Surrogate-model predictions

WSe2 in P63/mmc, Re migration by the interstitial mechanism, bulk 2H, charge +3 | estimated HSE | migration barrier: 1.49 eV
GaP, copper in an interstitial position paired with scandium replacing gallium (Cu(i)–Sc(Ga)) | ML-predicted HSE | Eb (Sc(Ga)^0 + Cu(i)^- -> (Sc(Ga)–Cu(i))^-, positive if bound): 0.33 eV
α-quartz SiO2 in P3_221, iron in an interstitial position paired with scandium replacing silicon (Fe(i)–Sc(Si)) | ML-predicted HSE (remark: shallow levels aren't counted) | (0/-) defect level above the top of the valence band: 5.41 eV
monoclinic HfO2 in P21/c, La on Hf's site next to Li on Hf's site | ML-estimated HSE (remark: shallow levels aren't counted) | (2-/4-) defect level above the top of the valence band: 2.29 eV